# Neural-network predictions

ML-r2SCAN+rVV10 with HSE06 band edges gives Pnma SrSnO3(010) on C2/m Ga2O3(100), fit 2 a band offset VBM(SrSnO3) − VBM(Ga2O3) of 0.37 eV.
ML-r2SCAN+rVV10 with HSE06 band edges predicts that P6/mmm YSi2(10-10) on Fm-3m NaF(100) (remark: this method failed a lab check) has a φBn of 3.34 eV.
ML-r2SCAN+rVV10 with HSE06 band edges gives Cu(001) on top of LaGaO3(100) (orthorhombic perovskite structure) a φBn of 1.97 eV.
ML-r2SCAN+rVV10 gives C8H16B2CaN4 in Ccce a hole eff. mass of 3.4 mₑ.
ML-hybrid DFT (HSE06) gives thulium substituting for magnesium in AgMg2InSe4 in I-42m (remark: further charges may be stable; 4f levels left out) a (+/0) thermodynamic transition level above the valence band edge of 2.16 eV.
ML-DFT (r2SCAN) gives Y3Ti3Ni8Ru4 in P1 a formation energy of -0.38 eV per atom.
ML-hybrid DFT (HSE06) predicts that F on Te's site in Rb8As2Te in Immm (remark: further charges may be stable) has a (+/0) thermodynamic transition level above the valence band edge of 0.83 eV.
ML-r2SCAN with HSE06 band edges gives the interface between YGa6 and Si(110), with In segregated at the interface (remark: this method failed a lab check) a φBn of 0.55 eV.
ML-r2SCAN, quasi-harmonic to first order gives SrLa2Ti2B4O14 in C2 a mean linear thermal expansion coefficient at 300 K from r2SCAN of 6.7 ppm/K.
ML-HSE06+SOC predicts that In0.125Al0.875As0.5P0.5/GaAs on Al0.25Ga0.75As(001) (remark: this method failed a lab check) has a band offset CBM(GaAs) − CBM(In0.125Al0.875As0.5P0.5) of 0.01 eV.
ML-r2SCAN with HSE06's shift predicts that a-Si0.84B0.16O1.147N0.515 (remark: a learned potential made the glass; this method failed a lab check) has an estimated Tauc bandgap Eg of 5.46 eV.
ML-HSE06+SOC gives AlAs0.8125P0.1875/Si0.25Ge0.75, (110) orientation, at the in-plane lattice constant of Si (remark: this method failed a lab check) a band offset CBM(Si0.25Ge0.75) − CBM(AlAs0.8125P0.1875) of 0.18 eV.
ML-r2SCAN+rVV10 gives the ScAlZn2Se2N2(001) surface in P-4m2 a valence band maximum below the vacuum level of 5.64 eV.
ML-r2SCAN+rVV10 gives a-Si0.63Hf0.37O1.405N0.396 (remark: a learned potential made the glass) a dens. of 5.08 g/cm^3.
ML-r2SCAN+rVV10 with HSE06 band edges predicts that the V2AlC(0001) [P63/mmc]/Al2Ge2O7(100) [C2/c] interface (remark: this method failed a lab check) has a φBn of 1.48 eV.
ML-r2SCAN with HSE06 band edges gives Mg on In's site in CsInTe2 in I-4m2 (in the growth that favours it most) (remark: further charges may be stable) a defect formation energy E^f for a mid-gap Fermi level of 0.22 eV.
ML-DFT (r2SCAN) gives K2Bi(CO3)(PO4) in P21/m an effective mass of electrons of 1.40 mₑ.
ML-hybrid DFT (HSE06) gives RbLaMo2S8 in I41/acd an estimated band gap of 2.22 eV.
ML-r2SCAN and r2SCAN+rVV10 gives CaSr3Bi2O in I4mm a static dielectric constant of 18.3.
ML-hybrid DFT (HSE06) predicts that interstitial oxygen in CePa2O7 in R-3m (remark: further charges may be stable) has a (+/0) thermodynamic transition level above the valence band edge of 0.90 eV.
ML-DFT (r2SCAN) gives Fe2SnGe in P21 a K0 of 101 GPa.
ML-DFT (r2SCAN) predicts that Hf4TiGeTe8 in R3m has a formation energy of -0.79 eV per atom.
ML-r2SCAN+rVV10 with HSE06 band edges predicts that HgCdTe2(001) [P-4m2] [zincblende (100)] covered by RbTmS2(10-11) [R-3m] (remark: 4f levels left out) has a band offset VBM(RbTmS2) − VBM(HgCdTe2) of -1.17 eV.
ML-hybrid DFT (HSE06) gives PbMnS3 in Cc an estimated band gap of 1.29 eV.